Output of a DFT surrogate (not simulated directly):

ML-r²SCAN run on Al9Ni3Y2 in Cmcm, interchange of one Al atom and one Ni atom, charge: 0 finished: energy to exchange two nearby atoms = 1.3 eV
ML-r²SCAN run on VCd2Li3O6 in Fddd finished: electronic permittivity by r2SCAN = 5.0
an ML model of the study of a defect (r²SCAN, against HSE06's band edges) run on HgCsAgSiSe4 in I-4, Si-site N (N_Si) (remark: further charges may be stable) finished: defect's formation energy in mid-gap, under the growth that favours it = 3.7 eV
ML-r²SCAN run on VSb–amorphous HfO2 interface (remark: a learned potential made the glass; this method failed a lab check) finished: effective work function = 4.3 eV
ML-r²SCAN+rVV10 run on Cd3Ca4Cs6GeI22 in P21 finished: hole mass = 4 m_e
ML-HSE run on In3V8ZrNa9O30 in P-4m2 finished: estimated band gap = 2.5 eV
ML-HSE06, on the structure from r²SCAN+U run on Cu2Ba4O7 in C2/m finished: electronic permittivity = 5.2
ML-r²SCAN run on Sn3Ni20Cr3La in P4/m finished: estimated band gap = 0.0 eV
ML-r²SCAN+rVV10 run on fcc Pd(100)/cubic Ir(100) junction, lattice match 3 (remark: this method failed a lab check) finished: work of separation = 5.1 J/m²
ML-r²SCAN+rVV10 run on tetragonal HfSiS(001)/rhombohedral Bi(01-12) junction (remark: this method failed a lab check) finished: work of separation = 0.4 J/m²
ML-r²SCAN+rVV10 run on Zn4TeSe3 in R3m, (11-20) surface finished: ionization potential = 5.6 eV
ML-r²SCAN run on NbNi3O6(001) surface in P21/c finished: ionization potential = 5.7 eV